Surrogate-model predictions

Calculations on the Co interstitial paired with Lu on the Hf sublattice at nearest-neighbour distance in monoclinic HfO2 with ML-estimated HSE06 yield a pair binding energy at total charge +2 of 0.94 eV. With ML-predicted r2SCAN, we obtain for vacancy-assisted Ca on B sites (with V_B) in charge state 0 in BAs (zinc-blende) a migration barrier of 3.81 eV. Calculations on Zr on interstitial sites in the +1 charge state in CdTe in F-43m (zinc-blende) with surrogate r2SCAN yield a rate-limiting migration barrier of 1.3 eV. Calculations on Ca at a Si site beside substitutional B on the Si sublattice in α-quartz SiO2 in P3221 with estimated HSE06 (remark: shallow levels aren't counted) yield a thermodynamic -2/-3 level above the valence band of 5.01 eV. With ML-estimated HSE06, we obtain for a Mo atom occupying a B site paired with a Sb_B substitution in cubic BN a binding energy for Mo_B(+1) + Sb_B(+1) → Mo_B–Sb_B(+2) of 0.48 eV. With ML-estimated HSE06, we obtain for Ta substituting for Si paired with substitutional P on the Si site at nearest-neighbour distance in β-Si3N4 a binding energy of the pair in charge state -3 of 1.4 eV. Calculations on the 1NN complex of Si at a site normally held by In with one Fe atom in an interstitial position in In0.5Ga0.5As, with In and Ga in alternate (001) planes (the real alloy is mostly random) with surrogate HSE06 (remark: shallow levels aren't counted) yield a transition level above valence band (+2/+1) of 0.28 eV. Calculations on the W interstitial with charge 0 in Al2O3 in C2/m (θ-phase) with ML-predicted r2SCAN yield a kinetic barrier to long-range diffusion of 0.84 eV.